Estimates, from a fitted model

For each compound: ML-estimated band gap [eV]; ML-estimated Debye temperature Θ_D [K]
ScV2BiO8 | 2.50 369
CsSbSe8W2 | 1.38 137
AgCrSnS3.16Se0.84 | 1.06 233
CsBaLa0.2Y0.8S3 | 3.51 231
CsGaSi2S6 | 3.70 241
Cu7GeSe5Br [#216] | 1.34 223
Ag2Zn0.25Ni0.75AlF7 [Imma] | 4.42 321
CaSm2O4 | 5.16 402
CdAgGePS5 | 2.54 233
DyLiCs2Cl6 [#164] | 7.39 189
Rb2ScNiF7 | 5.47 377
TlHg0.94Cd0.06AsSe3 | 1.59 126
La3BMoO9 | 3.39 359
Hf0.9Zr0.1F4 | 8.61 383
InSb0.87As0.13 [#216] | 0.14 210
Pd0.01Pt0.99Se2 | 0.94 205